| formula | symmetry | theory | estimated bandgap [eV] |
|---|---|---|---|
| Pb16Ti15WO48 | No. 225 | ML-HSE06 | 0.46 |
| Pt3TeO8 | No. 186 | ML-HSE06 | 1.32 |
| SrIn2ZrN4 | No. 160 | ML-GW (G₀W₀@r²SCAN) | 1.52 |
| RbKZnH4 | No. 63 | ML-HSE06 | 4.76 |